Surrogate-model predictions

a film of Nb(110) on TaB(010) was studied in surrogate r²SCAN+rVV10, where its work of interfacial separation equals 5.56 J m-2.
Within surrogate r²SCAN+rVV10, a film of ScS(100) on Sr(10-10) is found to have a work of interfacial separation of 0.86 J m-2.
a film of SrRuO3(100) on V3Si(100) was studied in surrogate r²SCAN+rVV10, where its work of interfacial separation equals 3.56 J m-2.
Within surrogate r²SCAN+rVV10, a film of NbIr(101) on cubic CdSe(110) (remark: this method failed a lab check: work of separation) is found to have a work of interfacial separation of 1.74 J m-2.
Within surrogate r²SCAN+rVV10, Pm-3m LaSn3(100) on Fm-3m Xe(110) (remark: this method failed a lab check: work of separation) is found to have a work of interfacial separation of 0.16 J m-2.
a film of CrO2(100) on DyCl3(010) was studied in surrogate r²SCAN+rVV10 (remark: this method failed a lab check: work of separation), where its work of interfacial separation equals 0.45 J m-2.
Within surrogate r²SCAN+rVV10, a film of InP(111)B on MgPdF6(0001) is found to have a work of interfacial separation of 1.26 J m-2.
a film of β-Co(111) on Na(110) was studied in surrogate r²SCAN+rVV10, where its work of interfacial separation equals 1.5 J m-2.
Within surrogate r²SCAN+rVV10, a film of HoTe(100) on tetragonal YSi2(001) is found to have a work of interfacial separation of 1.23 J m-2.
Immm Li2PdO2(001) on Pnma SrH2(011) was studied in surrogate r²SCAN+rVV10, where its work of interfacial separation equals 0.88 J m-2.
Within surrogate r²SCAN+rVV10, Pm-3m LaPd3(100) on Pm-3m YB6(111) is found to have a work of interfacial separation of 2.61 J m-2.
Within surrogate r²SCAN+rVV10, a film of SiC(110) (F-43m) on AgGaTe2(101) is found to have a work of interfacial separation of 0.99 J m-2.
Within surrogate r²SCAN+rVV10, a film of Yb(111) on Ag(100) is found to have a work of interfacial separation of 2.06 J m-2.
a film of MoP(0001) on CuPN2(110) was studied in surrogate r²SCAN+rVV10 (remark: this method failed a lab check: work of separation), where its work of interfacial separation equals 3.42 J m-2.
Within surrogate r²SCAN+rVV10, a film of Pt(100) on Gd2Ti2O7(100) (remark: this method failed a lab check: work of separation) is found to have a work of interfacial separation of 1.27 J m-2.
Within surrogate r²SCAN+rVV10, a film of Nb2C(201) on Re(10-10) is found to have a work of interfacial separation of 4.52 J m-2.
a film of PbTe(111) on Li2S(111) was studied in surrogate r²SCAN+rVV10, where its work of interfacial separation equals 0.3 J m-2.
a film of ZrTe3(001) on NaBr(100) was studied in surrogate r²SCAN+rVV10 (remark: this method failed a lab check: work of separation), where its work of interfacial separation equals 0.19 J m-2.
a film of NdGa2(0001) on K3P(0001) was studied in surrogate r²SCAN+rVV10 (remark: this method failed a lab check: work of separation), where its work of interfacial separation equals 0.67 J m-2.
a film of GaAs(110) on CuGaSe2(103) was studied in surrogate r²SCAN+rVV10, where its work of interfacial separation equals 0.65 J m-2.
Within surrogate r²SCAN+rVV10, a film of Ti2GaN(0001) on ZrIr3(111) is found to have a work of interfacial separation of 5.45 J m-2.
C2 Ni5Ge3(100) on R-3m RbDyO2(0001) was studied in surrogate r²SCAN+rVV10 (remark: this method failed a lab check: work of separation), where its work of interfacial separation equals 0.63 J m-2.
a film of PdGa(110) on TiSe(10-10) was studied in surrogate r²SCAN+rVV10, where its work of interfacial separation equals 1.5 J m-2.
Within surrogate r²SCAN+rVV10, a film of CuAu(101) on PrOBr(001) (remark: this method failed a lab check: work of separation) is found to have a work of interfacial separation of 0.4 J m-2.